Estimates, from a fitted model

For each compound: ML-estimated fundamental band gap [electron volts]; ML-estimated Debye temperature [K]; ML-estimated linear thermal expansion coefficient [10⁻⁶/K]; ML-estimated thermal conductivity λ [W/m·K]
Ta2PbO6 = 3.33 362 5.7 2.3
LaSc4Si3AgO14 = 4.83 534 5.9 2.6
ErBi0.9Y0.1W2O9 = 3.30 323 6.9 1.4
Ca2S9SnY4 = 2.34 317 12.2 1.4
SrHgSnSe4 = 2.06 171 14.1 0.52
Y1.4Dy0.6CdSe4 = 1.86 206 8.1 1.7
FeCo2S4 = 0.33 412 11.4 5.3
Tb2Ba3Ga2P6 = 0.94 280 11.1 1.3
SnFeSe3 = 0.87 186 13.4 2.5
Ca2.25Ba2.75B3O9F = 5.92 383 11.8 1.7
CdTeI = 2.03 134 21.9 0.56
LaAg3Te2S = 1.04 173 14.9 0.37
BaLi2SiSe4 = 3.21 232 17.1 1.4
Pt6Rb12S24Si6 = 1.95 180 26.8 1.0
Ca2VMoSe6 = 0.72 230 14.7 1.0
FeSb0.98I0.02O4 = 2.54 563 6.0 15
HoNi0.8832S0.0368Sb = 0.26 310 11.9 2.3
Cs3Bi0.6Sb1.4Br9 = 2.41 127 34.4 0.26
AuB6Si = 1.77 609 5.4 19
DyH2IO2 = 4.35 248 19.1 1.6
Ba(BH4)2 = 6.27 297 24.9 3.1
SrSc2Ga4Sb4S4 = 0.82 248 11.7 1.6
Ba0.6Sr0.4B6 [Pm-3m, cubic] = 2.04 798 5.9 19
CsB3P2S10 [I41/a, tetragonal] = 3.46 222 21.6 1.7